Estimates for ideal, clean interfaces

[surrogate r2SCAN+rVV10] P6222 CrSi2(10-10) on F-43m ZrCoBi(110): separation work = 3.4 J/m2
[surrogate r2SCAN+rVV10] TmAu(111) on top of Ni(111): separation work = 3.25 J/m2
[surrogate r2SCAN+rVV10] GaP(100) on top of CaI₂(0001): separation work = 0.21 J/m2
[surrogate r2SCAN+rVV10] NiGe(101) on top of MgBr₂(0001) (remark: this method failed a lab check: work of separation): separation work = 0.25 J/m2
[surrogate r2SCAN+rVV10] LiGa(111) on top of YNi₂(111): separation work = 2.34 J/m2
[surrogate r2SCAN+rVV10] V₅Si₃(101) on top of LaRh₂(111): separation work = 3.6 J/m2
[surrogate r2SCAN+rVV10] SnO₂(100) on top of ZrMo₂O₈(20-1): separation work = 0.82 J/m2
[surrogate r2SCAN+rVV10] LaZn(100) on top of OsAs₂(010) (remark: this method failed a lab check: work of separation): separation work = 2.5 J/m2
[surrogate r2SCAN+rVV10] MgB₂(10-11) on top of Ti₅Si₃(10-11): separation work = 3.12 J/m2
[surrogate r2SCAN+rVV10] Pm-3n V3Ge(111) on P-3m1 PtSe2(0001): separation work = 2.62 J/m2
[surrogate r2SCAN+rVV10] Fe₂B(001) on top of fcc Co(110): separation work = 4.76 J/m2
[surrogate r2SCAN+rVV10] Mo(110) on top of Pd₄S(100): separation work = 4.57 J/m2